Values estimated by a neural network for possibly hypothetical materials.

1. Sc₃Hf₃Sr₁₆C₄N₄ in Cm, no. 8: ML-r2SCAN+rVV10 formation enthalpy -0.50 eV per atom
2. MnPd5Zn6 in Immm: ML-DFT (r2SCAN) formation enthalpy -0.51 eV per atom
3. MoFe₂Ti₂CaP₃O₁₇ in R3c, no. 161: ML-r2SCAN+U formation enthalpy -2.61 eV per atom
4. GaCrIrO6 in P42nm: ML-r2SCAN+U formation enthalpy -1.64 eV per atom
5. CrMg₁₄Sb in P-6m2, no. 187: ML-r2SCANh formation enthalpy 0.00 eV per atom
6. Zr₂BaNaF₁₁ in I4₁/a, no. 88: ML-DFT (r2SCAN) formation enthalpy -3.90 eV per atom
7. Zn₂YKTe₄ in P-3m1, no. 164: ML-HSE06+D3 formation enthalpy -1.05 eV per atom
8. CoRh₂Ca₆ in Immm, no. 71: ML-DFT (r2SCAN) formation enthalpy -0.15 eV per atom
9. Bi₃In₂₂As₇Se₄₈ in P6₃/mcm, no. 193: ML-r2SCAN+rVV10 formation enthalpy -0.49 eV per atom
10. BiCu₆La₂Sb in C2/m, no. 12: ML-r2SCAN+rVV10 formation enthalpy -0.37 eV per atom
11. Ti₂K₂Si₂O in I4/mmm, no. 139: ML-DFT (r2SCAN) formation enthalpy -1.01 eV per atom
12. Ca9NdIn6Ag3Pt5 in Cmmm: ML-DFT (r2SCAN) formation enthalpy -0.73 eV per atom
13. Hf₄YSr₃Sb₈ in I4/mmm, no. 139: ML-r2SCAN+rVV10 formation enthalpy -0.94 eV per atom
14. Cr₂SbAs₃S₄ in Pc, no. 7: ML-HSE06+D3 formation enthalpy -0.42 eV per atom
15. Sc₂La₂SrBaN₂ in Cmmm, no. 65: ML-DFT (r2SCAN) formation enthalpy -0.79 eV per atom
16. Ba2Zn2AgAuSe3O3 in P21/c: ML-DFT (r2SCAN) formation enthalpy -1.48 eV per atom